ZrMo₂ contact to BAs(110) | ML-r2SCAN | interface energy: 0.37 J/m²
Zr₂Rh contact to O-terminated diamond(111) | ML-r2SCAN | interface energy: -6.45 J/m²
RhSb contact to InAs(100) | ML-r2SCAN | interface energy: 0.79 J/m²
Ta₂Ni contact to H-terminated diamond(111) | ML-r2SCAN | interface energy: 1.71 J/m²
Sc₃CoC₄ contact to O-terminated diamond(110) | ML-r2SCAN | interface energy: -3.37 J/m²
Ni contact to AlGaSb₂(110) | ML-r2SCAN | interface energy: 0.46 J/m²
YGa2 on InGaP2(110) | ML-r2SCAN | interface energy: 0.20 J/m²
Zr₃Si₂ contact to α-Ga₂O₃(0001) | ML-r2SCAN | interface energy: -3.57 J/m²
Pt2Si on Ge(001) | ML-r2SCAN | interface energy: 0.63 J/m²
Pt₇Cu contact to Ge(111) | ML-r2SCAN | interface energy: -1.32 J/m²
TiAl on H-terminated diamond(111) | ML-r2SCAN | interface energy: 0.84 J/m²
MgIn contact to Ge(111) | ML-r2SCAN | interface energy: 0.40 J/m²